Rough figures, taken from calculations and perturbed at random

Task: estimate the approximate r2SCAN result for migration of the nitrogen interstitial in Cu2O (Pn-3m, #224) (cuprite, +1 charge state, unpaired electrons: 2).
Answer: E_mig for 3D diffusion 1.06 eV